{"compound": "orthorhombic Pt5Ga", "space_group": "Cmmm", "method": "ML-DFT (r2SCAN)", "formation energy with SOC [eV/atom]": -0.27}